## TlH4C2PO6 (#4)
ML-r2SCAN results
remark: without LO-TO splitting
top optical phonon: 3332 cm-1

## Sr6Gd4TlBO15 (P1)
ML-r2SCAN results
remark: without LO-TO splitting
top optical phonon: 928 cm-1

## MgBeO2 (R-3m)
ML-HSEsol results
remark: without LO-TO splitting
top optical phonon: 859 cm-1

## ScZrGe3 (#194)
ML-r2SCAN results
remark: without LO-TO splitting
top optical phonon: 286 cm-1

## K3SrGa3Mo8O28 (#8)
ML-r²SCAN+U results
remark: without LO-TO splitting
top optical phonon: 970 cm-1

## nickel fluosilicate (#163)
ML-r²SCAN+U results
remark: without LO-TO splitting
top optical phonon: 778 cm-1

## MnSn2W2O9 (#146)
ML-r²SCAN+U results
remark: without LO-TO splitting
top optical phonon: 878 cm-1

## Pb7SBr12 (R-3)
ML-r2SCAN results
remark: without LO-TO splitting
top optical phonon: 195 cm-1

## Al2Te5 (#36)
ML-r²SCAN+rVV10 results
remark: without LO-TO splitting
top optical phonon: 367 cm-1

## Mg2P (#189)
ML-r2SCAN results
remark: without LO-TO splitting
top optical phonon: 357 cm-1

## Mn2Cr3Al (#164)
ML-r2SCAN results
remark: without LO-TO splitting
top optical phonon: 325 cm-1

## Sc12FeCoAs4 (P-62m)
ML-r2SCAN results
remark: without LO-TO splitting
top optical phonon: 289 cm-1

## BaNiOS (#2)
ML-r2SCAN results
remark: without LO-TO splitting
top optical phonon: 549 cm-1

## YWN3 (#40)
ML-r2SCAN results
remark: without LO-TO splitting
top optical phonon: 981 cm-1

## Rb3Sr2PuO6 (#12)
ML-r²SCAN+U results
remark: without LO-TO splitting
top optical phonon: 531 cm-1

## Ba2MoAlO6 (#225)
ML-r2SCAN results
remark: without LO-TO splitting
top optical phonon: 761 cm-1